Surrogate-model predictions for known or invented materials (not calculations):

At the ML-r2SCAN meta-GGA level, the (001) surface of Sr$_{2}$Ta$_{5}$O$_{9}$ (space group #123) shows an adsorption energy of F by r2SCAN of -2.97 eV.
According to ML-RPBE, the (010) surface of HfP$_{2}$ (space group #9) has an adsorption energy of H by RPBE of -0.41 eV.
At the ML-RPBE level, the (100) surface of Na5Mg14Si7Ge8P31 (space group I-4) shows an adsorption energy of N by RPBE of -0.13 eV.
At the ML-RPBE level, the (111) surface of LuPdRh (space group #216) shows an adsorption energy of C by RPBE of 2.24 eV.
According to ML-r2SCAN meta-GGA, the (110) surface of Pr$_{2}$Nb$_{13}$Al$_{3}$V$_{3}$ (space group #111) has an adsorption energy of H2O by r2SCAN of -0.99 eV.
According to ML-r2SCAN meta-GGA, the (100) surface of RuSe$_{2}$ (space group #205) has an adsorption energy of H by r2SCAN of -0.11 eV.
According to ML-RPBE, the (110) surface of ordered Ba$_{0.25}$Sr$_{0.75}$Hf$_{5}$N$_{5}$ (space group #141) has an adsorption energy of CO by RPBE of -2.26 eV.
According to an ML model of the study of adsorption in HSE06+D4 (starting from r2SCAN's structures), the (001) surface of NiPdGa (space group #129) has an adsorption energy of CO by HSE06+D4 of -1.03 eV.
According to ML-RPBE, the (001) surface of V$_{5}$Ni$_{13}$Pd$_{2}$ (space group #87) has an adsorption energy of O by RPBE of -0.54 eV.
At the ML-BEEF-vdW, on RPBE's structures level, the (01-15) surface of InRuO4 (space group R-3m) shows an adsorption energy of H by BEEF-vdW of -1.19 eV.
At the ML-RPBE level, the (111) surface of Ni$_{3}$Ge (space group #221) shows an adsorption energy of CO by RPBE of -1.64 eV.
At the ML-r2SCAN meta-GGA level, the (100) surface of Mn$_{2}$MoSi (space group #225) shows an adsorption energy of H by r2SCAN of -0.83 eV.